Within ML-r²SCAN, the GdCrS₃ (100) surface in Pnma (from the bulk band edges) is found to have a VBM depth below vacuum of 5.90 eV.

Within ML-r²SCAN+rVV10, MnBiO₂F in Cc is found to have a heat of formation of -1.93 eV per atom.

Pd5AuSi in P4/mmm was studied in ML-r²SCAN, quasi-harmonic to first order, where its mean linear thermal expansion coefficient at room temperature from r2SCAN equals 12.0 ppm/K.

Within ML-r²SCAN, Y4GeAs3 in Pm-3m is found to have a shear modulus of elasticity of 45.3 GPa.

P-42₁m BaSe₃(100) contacted by P6₃/mmc TaS₂(0001) was studied in ML-r²SCAN+rVV10 with HSE06 band edges (remark: this method failed a lab check), where its electron barrier height equals 1.25 eV.

Within ML-r²SCAN with HSE06's shift, amorphous Ta60Ba26Si7La7 oxide (remark: a learned potential made the glass; this method failed a lab check) is found to have an estimated Tauc-plot optical bandgap of 5.02 eV.

Within ML-r²SCAN+rVV10, Al₂Zn₂PN₅ in Cmc2₁ (remark: without LO-TO splitting) is found to have a highest optical phonon frequency at Γ of 951 cm-1.

Within ML-r²SCAN+rVV10, the Bi₆Sr₅Ba₅ (010) surface in Amm2 is found to have a work function φ of 2.58 eV.

Ni3AuGe4 in Pm was studied in ML-r²SCAN, where its ħω_p equals 4.87 eV.

tellurium(IV) fluoride in P2₁2₁2₁ was studied in ML-r²SCAN+rVV10, where its estimated energy gap equals 4.94 eV.

Within ML-r²SCAN, GaCuY in P6₃/mmc is found to have a ħω_p of 4.93 eV.

Within ML-r²SCAN with HSE06 band edges, YIr on AlSb(110) (remark: this method failed a lab check) is found to have an electron barrier height of 0.81 eV.